However they are worded, all statements below give machine-learned estimates of the named method's results, not calculations or measurements. Some random noise has been added.

The entry for the Re(0001)/MoO2(010) (tugarinovite structure) interface after the addition of H at a dose of 1.4e15 cm^-2 (remark: not checked against measurements) records the estimated r2SCAN work of adhesion (energy per area to part the interface into relaxed surfaces, leaving the impurity where the energy is lower) as about 0.2 J/m2.
For a layer of K(110) on a substrate of Ti-ended 211 MAX-type Ti2AlN(0001) with 6.1e14 C atoms per square centimetre sandwiched between them (remark: not checked against measurements), the estimated r2SCAN relaxed interfacial work of separation is about 1.4 J/m².
The table lists the estimated r2SCAN+rVV10 relaxed work of adhesion for the Ag(111)/CuAl2-type Ni2B(112) interface with 4.2e14 atoms/cm² of F (remark: this method has passed no lab check, and failed one on pairs that react) as 1.5 J/m2.
[estimated r2SCAN+rVV10] The relaxed work of separation (impurity left on the energetically preferred surface) for a layer of In(101) on a substrate of MoB2(10-14) (rhombohedral MoB2 structure) with N at 1.30 monolayer coverage sandwiched between them (remark: this method has passed no lab check, and failed one on pairs that react) is 1.70 J/m².
Going by estimated r2SCAN, the interfacial work of separation (both surfaces relaxed, impurity retained by the one that binds it more strongly) for Rh(111)/LiF(001) (rock salt structure) with S at 0.50 monolayer coverage between film and substrate (remark: not checked against measurements) should be 0.01 J/m².
Estimated r2SCAN+rVV10 predicts the relaxed work of separation (impurity left on the energetically preferred surface) for Ag(001) in contact with molybdenum disilicide-type WSi2(001) across an interface containing 1.1e15 atoms/cm² of F (remark: this method has passed no lab check, and failed one on pairs that react) to be about 0.58 J/m2.
With estimated r2SCAN+rVV10, the work of separation for Mo(110) on rock salt-type NbC(001) with F at a dose of 7.0e14 cm^-2 where the two meet (remark: this method has passed no lab check, and failed one on pairs that react) is 1.2 J/m².
The estimated r2SCAN value of the relaxed separation work (lower of the values for leaving the impurity on the film or on the substrate) for Pb(001) on anti-rutile-type Ti2N(111) with N impurities at 2.1e14 cm⁻² where the two meet (remark: not checked against measurements) is 0.5 J/m2.
Going by estimated r2SCAN+rVV10, the work of adhesion (energy per area to part the interface into relaxed surfaces, leaving the impurity where the energy is lower) for the Cr(110)/La2O3(0001) (A-type sesquioxide structure) boundary decorated with 1.1e15 N atoms per square centimetre (remark: this method failed a lab check: a work of adhesion's change between two substrates) should be 1.38 J/m².
With estimated r2SCAN, the interfacial work of separation (both surfaces relaxed, impurity retained by the one that binds it more strongly) for a film of Ag(001) on Fe2P-type Pd2Si(11-21) with 4.7e14 atoms/cm² of Ti at the interface (remark: not checked against measurements) is 2.3 J/m².
The short answer is that the estimated r2SCAN+rVV10 relaxed work of separation for AgMg(110) on N-ended ε-Fe2N-type Ta2N(11-21) with 9.8 P atoms per square nanometre where the two meet (remark: this method has passed no lab check, and failed one on pairs that react) is 1.42 J/m2.
The relaxed separation work (lower of the values for leaving the impurity on the film or on the substrate) obtained with estimated r2SCAN for the Cd(0001)/zinc blende-type SiC(110) stack with F at 3.7 atoms per nm² between the layers (remark: not checked against measurements) is about 1.2 J/m².
For a layer of RuAl(110) on a substrate of Sr-ended SrZrO3(101) (orthorhombic perovskite structure) with H impurities at 1.3e15 cm⁻² sandwiched between them (remark: this method failed a lab check: a work of adhesion's change between two substrates), the impurity-modified work of separation at the estimated r2SCAN+rVV10 level of theory is 0.9 J/m².
The entry for the Au(111)/RuO2(100) (rutile structure) interface with Si impurities at 8.2e14 cm⁻² (remark: not checked against measurements) records the estimated r2SCAN impurity-modified work of separation as 0.6 J/m².
